Within ML-r2SCAN+U, SnNdWO$_{4}$ (R3) is found to have an electron band mass of 0.93 m0.

AgLaS$_{4}$ (P$\bar{4}$2m) was studied in ML-r2SCAN+rVV10, where its electron band mass equals 0.69 m0.

Fr2RbTl3I2Br4 (I4/mmm) was studied in ML-r2SCAN+rVV10, where its electron band mass equals 0.45 m0.

Rb2Cd3O4 (Cm) was studied in ML-r2SCAN, where its electron band mass equals 0.271 m0.

Within ML-r2SCAN, KNa7Mg2Po2O12 (Pm) is found to have an electron band mass of 0.61 m0.

Within ML-r2SCAN+rVV10, Bi$_{3}$GaSe$_{6}$ (P2$_{1}$/m) is found to have an electron band mass of 0.32 m0.

Ca$_{4}$Sb$_{3}$P (Pbca) was studied in ML-r2SCAN+rVV10, where its electron band mass equals 0.46 m0.

Within ML-r2SCAN+U+rVV10, Na$_{2}$Dy$_{4}$Zr$_{2}$VCl$_{20}$ (Imm2) is found to have an electron band mass of 6.7 m0.

CrSeF (C2/m) was studied in ML-r2SCAN+rVV10, where its electron band mass equals 1.13 m0.

Tl$_{3}$SiGe$_{2}$C$_{2}$S$_{3}$ (P2/m) was studied in ML-r2SCAN+rVV10, where its electron band mass equals 0.36 m0.

Within ML-r2SCAN+rVV10, KNaSe$_{2}$ (Ima2) is found to have an electron band mass of 0.40 m0.

Within ML-r2SCAN+U, AgCoScF$_{6}$ (P$\bar{3}$1c) is found to have an electron band mass of 0.69 m0.

Cs2AgNaI4 (P2/m) was studied in ML-r2SCAN+rVV10, where its electron band mass equals 0.35 m0.

Within ML-r2SCAN+rVV10, LiGe$_{2}$Br$_{5}$ (Imm2) is found to have an electron band mass of 0.41 m0.

MgTa2(As2O7)3 (P21/c) was studied in ML-r2SCAN, where its electron band mass equals 0.94 m0.

SrAg$_{2}$MnCl$_{6}$ (R$\bar{3}$) was studied in ML-r2SCAN+U+rVV10, where its electron band mass equals 0.42 m0.

Rb$_{2}$Te$_{3}$O$_{7}$ (P$\bar{1}$) was studied in ML-r2SCAN, without spin-orbit coupling, over all directions, where its electron band mass equals 2.16 m0.

Sr$_{2}$Ge$_{7}$O$_{16}$ (P$\bar{4}$b2) was studied in ML-r2SCAN, where its electron band mass equals 0.40 m0.

Within ML-r2SCAN, SmDyAl$_{2}$O$_{6}$ (Pmn2$_{1}$) is found to have an electron band mass of 1.33 m0.

lithium chlorosulfate (C2/m) was studied in ML-r2SCAN+rVV10, where its electron band mass equals 1.46 m0.

Within ML-r2SCAN+rVV10, Ba$_{5}$As$_{2}$O$_{2}$ (Pna2$_{1}$) is found to have an electron band mass of 0.55 m0.

Within ML-r2SCAN, DyV$_{3}$(AsO$_{3}$)$_{4}$ (P3m1) is found to have an electron band mass of 2.9 m0.

Within ML-r2SCAN+rVV10, Cs$_{4}$CuBr$_{3}$ (Cmmm) is found to have an electron band mass of 0.73 m0.

barium metaborate (R$\bar{3}$m) was studied in ML-r2SCAN+U, where its electron band mass equals 0.56 m0.